Rough figures, taken from calculations and perturbed at random

compound; space group; case; method; remark; result
zinc blende ZnS; F-43m, #216; potassium hopping between interstitial positions, 1+ charge state; approximate DFT (r2SCAN); The lowest form's or the saddle's largest moves, in the smaller cell and then in HSE06, add up to over 0.8 Å, so HSE06's value is less sure; migration barrier for 3D diffusion 0.11 eV
zinc blende boron arsenide; F-43m, #216; tin hopping between interstitial positions, 2+ charge state; approximate DFT (r2SCAN); "r2SCAN's barrier changed by +1.13 eV from the smaller supercell to the larger, so it may not be converged in the cell's size; In r2SCAN the search met a form with two or more host atoms on other elements' sites, 2.9 eV under the path's top"; migration barrier for 3D diffusion 3.27 eV
diamond-cubic carbon; Fd-3m, #227; vacancy-assisted diffusion of substitutional indium on carbon sites, 2- charge state, unpaired electrons: 1; approximate hybrid DFT (HSE06); r2SCAN's barrier changed by -0.86 eV from the smaller supercell to the larger, so it may not be converged in the cell's size; migration barrier for 3D diffusion 9.48 eV
ZnSe; F-43m; Pt migration by the interstitial mechanism, zinc-blende, charge 0; approximate hybrid DFT (HSE06); -; migration barrier for 3D diffusion 0.44 eV
germanium; -; arsenic hopping between interstitial positions, neutral charge state, unpaired electrons: 1; approximate hybrid DFT (HSE06); -; migration barrier for 3D diffusion 0.02 eV
fluorite-type calcium fluoride; Fm-3m, #225; cobalt hopping between interstitial positions, 1+ charge state, unpaired electrons: 2; approximate DFT (r2SCAN); -; migration barrier for 3D diffusion 1.83 eV
gallium arsenide; -; vacancy-assisted diffusion of substitutional nitrogen on arsenic sites, 1- charge state; approximate DFT (r2SCAN); The lowest form's or the saddle's largest moves, in the smaller cell and then in HSE06, add up to over 0.8 Å, so HSE06's value is less sure; migration barrier for 3D diffusion 1.95 eV
zircon-type hafnium silicate; I41/amd, #141; vacancy-assisted diffusion of substitutional carbon on oxygen sites, neutral charge state; approximate DFT (r2SCAN); In r2SCAN a form with the empty site further from the guest, or the host further rearranged, lies up to 0.8 eV below the lowest compact form; energy barrier for migration along [1 0 0] 2.66 eV
Al2O3; C2/m; Fe migration by the vacancy mechanism, θ-phase, on Al's site, paired with a vacancy of Al, charge -3, unpaired electrons: 5; approximate hybrid DFT (HSE06); -; energy barrier for migration along [0 1 0] 2.55 eV
TaC; Fm-3m; Ti migration by the vacancy mechanism, rock-salt, on Ta's site, paired with a vacancy of Ta; approximate DFT (r2SCAN); The lowest form has the vacancy as far from the guest as the definition allows, so they may repel, and be kept together only by the definition; migration barrier for 3D diffusion 5.46 eV
orthorhombic disilicon dinitride oxide; Cmc21, #36; gold hopping between interstitial positions, 1- charge state; approximate hybrid DFT (HSE06); -; energy barrier for migration along [0 0 1] 0.74 eV
HfO2; Pca21; Ta migration by the interstitial mechanism, polar orthorhombic, charge +5; approximate DFT (r2SCAN); -; energy barrier for migration along [0 0 1] 3.1 eV
ZnO; P63mc; Si migration by the interstitial mechanism, wurtzite, charge +4; approximate DFT (r2SCAN); -; ΔEm for migration in the (0 0 1) plane 2.49 eV
GeO2; P3121; C migration by the vacancy mechanism, α-quartz, on O's site, paired with a vacancy of O, charge -2; approximate hybrid DFT (HSE06); -; energy barrier for migration along [0 0 1] 2.78 eV
TiO2; I41/amd; N migration by the interstitial mechanism, anatase, charge +3; approximate DFT (r2SCAN); -; migration barrier for 3D diffusion 1.78 eV
Ta; Im-3m; vanadium migration by the vacancy mechanism, bcc, on Ta's site, paired with a vacancy of Ta; approximate DFT (r2SCAN); -; migration barrier for 3D diffusion 1.09 eV
rutile tin dioxide; P42/mnm, #136; germanium hopping between interstitial positions, 4+ charge state; approximate DFT (r2SCAN); -; energy barrier for migration along [0 0 1] 0.26 eV
α-quartz silica; P3221, #154; vacancy-assisted diffusion of substitutional nitrogen on oxygen sites, 1- charge state; approximate DFT (r2SCAN); At the highest saddle the closed shell isn't the lowest electronic state; energy barrier for migration along [0 0 1] 4.95 eV
Ga2O3; C2/m; W migration by the interstitial mechanism, β-phase, charge +6; approximate DFT (r2SCAN); "r2SCAN's barrier changed by +0.30 eV from the smaller supercell to the larger, so it may not be converged in the cell's size; The r2SCAN search in 90 sites also met a path whose top is at only about 1.7 eV"; energy barrier for migration along [0 1 0] 2.46 eV
aluminum arsenide; -; tin hopping between interstitial positions, 2+ charge state; approximate DFT (r2SCAN); -; migration barrier for 3D diffusion 1.56 eV
silicon; -; potassium hopping between interstitial positions, 1+ charge state; approximate DFT (r2SCAN); -; migration barrier for 3D diffusion 1.7 eV